A fitted model's guesses for known or invented materials.

Calculations on a CuPd(110)/LiCl(001) (rock salt structure) stack with ML-r2SCAN+rVV10 with HSE06 band edges yield an electron barrier of 4.14 eV.
Calculations on Li(110) on Al2O3(0001) (corundum structure) with ML-r2SCAN+rVV10 with HSE06 band edges yield an electron barrier of 2.67 eV.
With ML-r2SCAN+rVV10 with HSE06 band edges, we obtain for a CuAu(101)/TiO2-ended SrTiO₃(001) (cubic perovskite structure) stack an electron barrier of 0.42 eV.
Calculations on a Co(0001)/LaAlO₃(101̄4) (rhombohedral perovskite structure) stack with ML-r2SCAN+rVV10 with HSE06 band edges yield an electron barrier of 1.56 eV.
Calculations on Al(001) on YAlO3(001) (orthorhombic perovskite structure) with ML-r2SCAN+rVV10 with HSE06 band edges yield an electron barrier of 2.82 eV.
With ML-r2SCAN+rVV10 with HSE06 band edges, we obtain for a NiAl(110)/CeO₂(111) (fluorite structure) stack an electron barrier of 0.73 eV.
With ML-r2SCAN+rVV10 with HSE06 band edges, we obtain for Al(111) on ZrO2(100) (polar orthorhombic hafnia structure) an electron barrier of 1.12 eV.
With ML-r2SCAN+rVV10 with HSE06 band edges, we obtain for a CuAu(101)/Ca-ended CaZrO₃(010) (orthorhombic perovskite structure) stack an electron barrier of 2.45 eV.
With ML-r2SCAN+rVV10 with HSE06 band edges, we obtain for a Cu(111)/Li₃PO₄(010) (lithiophosphate structure) stack an electron barrier of 4.43 eV.
With ML-r2SCAN+rVV10 with HSE06 band edges, we obtain for a CuAu(101)/Li₂SiO₃(100) (lithium metasilicate structure) stack an electron barrier of 3.85 eV.
With ML-r2SCAN+rVV10 with HSE06 band edges, we obtain for a Sb(0001)/Sr-ended SrHfO₃(101) (orthorhombic perovskite structure) stack an electron barrier of 3.75 eV.
With ML-r2SCAN+rVV10 with HSE06 band edges, we obtain for a RuAl(110)/SrO-ended SrTiO₃(001) (cubic perovskite structure) stack an electron barrier of 0.70 eV.